Surrogate-model predictions

film of antifluorite Rh₂P(110) on perovskite YScO₃(100) / ML-estimated r2SCAN+rVV10 (remark: this method failed a lab check: work of separation) / work of separation 1.37 J/m2
Ibam V6Si5(011) on Pnma IrGe(101) / ML-estimated r2SCAN+rVV10 / work of separation 3.64 J/m2